Estimates from a network trained on simulations for possibly hypothetical materials (not first-principles results).

Compound; Space group; Case; Functional; Remark; Result
amorphous Si35Sn31Al18Ag16 oxide; -; -; ML-r2SCAN+rVV10; a learned potential made the glass; density ρ 4.5 g/cc
Re in Ni at 750 K; -; -; ML-r2SCAN meta-GGA; -; grain-boundary segregation free energy ΔG_seg -0.2 eV
Ho3O7Sb; C2221; -; ML-r2SCAN meta-GGA; without LO-TO splitting; highest Γ-point phonon frequency 828 cm-1
Ba3Mn2O5S2; I213; -; ML-r2SCAN+rVV10, without spin-orbit coupling, over all directions; -; electron effective mass 5 mₑ
Cu2MgO3; Pmmn; -; ML-r2SCAN+U; -; bulk modulus B 125 GPa
amorphous Mo54Ta29Hf17 oxide; -; -; ML-r2SCAN+rVV10; a learned potential made the glass; ΔEf -2.7 eV/atom
Ba4In40W25(100); P2/m; -; ML-r2SCAN meta-GGA; -; work function 3.4 eV
AgAsGa2Se2; I-4m2; Sr(Ag); ML-r2SCAN+rVV10 with HSE06 band edges; further charges may be stable; (+/0) thermodynamic transition level above the valence band edge 0.9 eV
BiGaO3/AgSbO3 on LaInO3(001); -; -; an ML model of a dielectric-dependent hybrid + SOC; this method failed a lab check; CBO (second layer relative to the first layer) -1.9 eV
Co2MnNi; Cmmm; -; ML-r2SCAN meta-GGA; -; bulk modulus B 179 GPa
CaHgO6Ti2; Pmn21; Li(Hg); ML-HSE06 hybrid DFT; further charges may be stable; acceptor ionization energy (0/−) 0.4 eV
Ca3In4P4; I-43m; -; ML-r2SCAN meta-GGA; -; shear modulus μ 23 GPa